1. Sr3Zr2Co2N4O20 in P-1: ML-r2SCAN+U me* 31 m₀
2. Fe in P63/mmc, dilute Ir solute: ML-r2SCAN+rVV10 solution energy referenced to the solute's elemental chemical potential -0.35 eV
3. Ba8TiMn3Pb4O24 in Fm-3m: ML-r2SCAN+U E_f -2.44 eV/atom
4. Ca10Sc9In15Co6 in R3m: ML-r²SCAN rigidity modulus 30.4 GPa
5. omega-phase Ti, dilute limit of Cu doping: ML-r²SCAN solution energy referenced to the solute's elemental chemical potential 0.43 eV
6. bilayer TaMnTe3: ML-r2SCAN+rVV10 (remark: this method failed a lab check) interfacial work of separation 0.327 J/m^2
7. MoSi2(001) (I4/mmm)/KCl(100) (Fm-3m) interface: ML-r2SCAN+rVV10 (remark: this method failed a lab check) separation work 0.31 J/m^2
8. HfAl in Cmcm: ML-r2SCAN+rVV10 rigidity modulus 81 GPa
9. CaZnV2O6 in C2/c, N on O's site: ML-r2SCAN with HSE06 band edges (remark: further charges may be stable) charge-state transition level (0/−) referenced to the VBM 1.10 eV
10. ScZr2N3 in Immm, (011) surface: ML-r²SCAN work function 2.72 eV
11. BaLa4Y3Sb3Te5 in P4/mmm: ML-r2SCAN+rVV10 predicted bandgap 0.00 eV
12. crystalline NbYN2/ZrO2 gate stack: ML-r²SCAN (remark: a learned potential made the glass) unrelaxed work of separation 2.60 J/m^2
13. ordered LiSn0.5Si0.5S2 in P2_1: ML-r2SCAN, averaged at 300 K, over all directions avg. mh* 0.89 m₀
14. Na3CuPtBr6Cl2 in P-1: ML-r2SCAN+U+rVV10 predicted bandgap 0.92 eV
15. Ca2MgAl2SiP8 in P1: ML-G0W0 with spin-orbit coupling predicted bandgap 1.94 eV
16. PbCa2ZrO6 in R3: ML-r²SCAN incompressibility 131 GPa